Estimates for ideal, clean interfaces

double perovskite Ca₃WO₆(001)/cubic MgS(100) / surrogate r2SCAN+rVV10 / ideal work of separation (W_sep): 0.9 J m⁻²
Heusler Co₂MnGe(111)/cubic FeCo(110) / surrogate r2SCAN+rVV10 / ideal work of separation (W_sep): 4.6 J m⁻²
C2/m Gd3BiO3(001) on R-3m YOF(01-12) / surrogate r2SCAN+rVV10 / ideal work of separation (W_sep): 1 J m⁻²
orthorhombic YSi(111)/cubic NiAl(110) / surrogate r2SCAN+rVV10 / ideal work of separation (W_sep): 2.3 J m⁻²